At the ML-r²SCAN level, Sr2BiRuO6 in P63/mmc shows a me* of 2.4 m0.
According to ML-r²SCAN, monoclinic Na2SeO4·H2O in #4 has a me* of 0.6 m0.
According to ML-HSE06 with spin-orbit coupling where it matters, over all directions, tetragonal LaY4VO9 in #141 has a me* of 5 m0.
According to ML-r²SCAN, orthorhombic Ga2HfO5 in #36 has a me* of 0.4 m0.
According to ML-r²SCAN+rVV10, monoclinic Sc(HCO2)3 in #8 has a me* of 2.4 m0.
At the ML-r²SCAN+rVV10 level, C14H10FNOS in P-1 shows a me* of 6 m0.
According to ML-HSE06 with spin-orbit coupling where it matters, cubic SiH13C12N2 in #205 has a me* of 5 m0.
According to ML-HSE06 with spin-orbit coupling where it matters, over all directions, hexagonal Sc7AlO12 in #174 has a me* of 1.5 m0.
According to ML-r²SCAN+U, tetragonal Na2NiCoO4 in #82 has a me* of 7 m0.
At the ML-r²SCAN+U+rVV10 level, monoclinic RbMnBrF2 in #11 shows a me* of 0.5 m0.
At the ML-r²SCAN+rVV10 level, C16H15ClN2O2S in P-1 shows a me* of 7 m0.
At the ML-r²SCAN+rVV10 level, orthorhombic Hf3Cr2Sn6O24 in #62 shows a me* of 7 m0.
At the ML-r²SCAN+rVV10 level, C4H12BrP in P63mc shows a me* of 0.8 m0.
According to ML-HSE06 with spin-orbit coupling where it matters, over all directions, orthorhombic C5H6MnN8 in #43 has a me* of 7 m0.
According to ML-r²SCAN+U+rVV10, monoclinic Mn3Tl2F8 in #12 has a me* of 0.7 m0.
According to ML-r²SCAN+rVV10, C3H4EuN4O3 in P21/c has a me* of 2.3 m0.
According to ML-r²SCAN, monoclinic Ca2Al2SiO7 in #4 has a me* of 0.5 m0.
According to ML-r²SCAN+rVV10, triclinic C10H8Cu3I3N2Te in #2 has a me* of 5 m0.
According to ML-r²SCAN, without spin-orbit coupling, over all directions, orthorhombic CsNaCdGe in #63 has a me* of 0.4 m0.
According to ML-r²SCAN+U+rVV10, orthorhombic CdCoBr4 in #20 has a me* of 12 m0.
At the ML-r²SCAN level, orthorhombic CsIrH2 in #63 shows a me* of 0.5 m0.
At the ML-r²SCAN+rVV10 level, tetragonal SrC4O4 in #140 shows a me* of 2.4 m0.
At the ML-r²SCAN level, CaCoRuO6 in P-31c shows a me* of 4 m0.
At the ML-r²SCAN+rVV10 level, monoclinic LiSi8H18C8O8 in #6 shows a me* of 1.0 m0.